Neural-network predictions for materials that may not exist (not first-principles results):

According to ML-r²SCAN, paired Sr-on-Pd and Pd-on-Sr antisites in F4 Pd1 Sr1 (space group I4/mcm, tetragonal) (charge: 0) has an energy required to interchange two atoms on nearby lattice sites of 2.35 eV.
According to ML-r2SCAN+rVV10, paired Ba-on-Ge and Ge-on-Ba antisites in Ba1 Ge3 (space group C2/m, monoclinic) (charge: 0) has an energy required to interchange two atoms on nearby lattice sites of 3.20 eV.